Estimates, from a fitted model

For each compound: ML-estimated bulk modulus [GPa]; ML-estimated highest phonon frequency [cm-1]; ML-estimated Debye temperature [K]; ML-estimated thermal conductivity κ [W m⁻¹ K⁻¹]; ML-estimated formation enthalpy [eV/atom]
CeCsTe2 is 24 143 143 0.92 -1.66
CdS0.5Te0.5 is 52 277 178 2.93 -0.62
SrMgC2O6 is 80 1472 492 3.14 -2.43
RhBa2F7 (P2_1/c) is 52 587 264 1.38 -3.28
YLa3Te6 is 54 170 203 0.86 -1.73
Hf0.97Ti0.03N0.8 is 240 579 431 16.1 -1.75
ScLa3S6 is 75 352 301 1.34 -2.41
La3Dy4In3O15 is 140 623 385 3.62 -3.27